Estimates for ideal, clean interfaces

| compound | method | work of separation (WoS) [J/m2] |
|---|---|---|
| P6/mmm ThNi2(0001) on Pnma Pt2Ge3(001) | ML-estimated r²SCAN+rVV10 | 3.37 |